Task: estimate the ML-r²SCAN result for the Vac_V^0 defect in V2RuN (vanadium ruthenium nitride) [P63/mmc] (vanadium-rich environment).
Answer: formation energy 2.70 eV

Q: What does ML-r2SCAN+rVV10 give for Ba3SiO [R-3]?
A: The estimated E_gap is 0.14 eV.